Estimated by a model fitted to DFT

According to ML-r2SCAN+rVV10, a hexagonal WB2(0001)/CsCl-type NdHg(100) junction has a separation work of 3.54 J m-2.
At the ML-r2SCAN+rVV10 level, a stannite Cu2CdGeTe4(103)/tetragonal ZrO2(101) junction shows a separation work of 0.46 J m-2.
At the ML-r2SCAN+rVV10 level, a tetragonal TaMoN(001)/cubic Co2MnGa(100) junction shows a separation work of 2.87 J m-2.
According to ML-r2SCAN+rVV10, a rock-salt KF(100)/cation-ordered rock-salt Li3NbO4(100) junction has a separation work of 0.46 J m-2.
At the ML-r2SCAN+rVV10 level, a L12 VRh3(110)/tetragonal CuGaS2(103) junction (remark: this method failed a lab check: work of separation) shows a separation work of 2.85 J m-2.
According to ML-r2SCAN+rVV10, Fd-3m ZnCr2O4(100) on I-42d ZnSnAs2(100) has a separation work of 1.69 J m-2.
According to ML-r2SCAN+rVV10, a cubic ScPt(110)/marcasite-type CuSe2(101) junction has a separation work of 2.41 J m-2.
At the ML-r2SCAN+rVV10 level, Ti(0001) on a SrSnO3(001) substrate (remark: this method failed a lab check: a work of adhesion's change between two substrates) shows an ideal work of separation (W_sep) of 4.95 J m-2.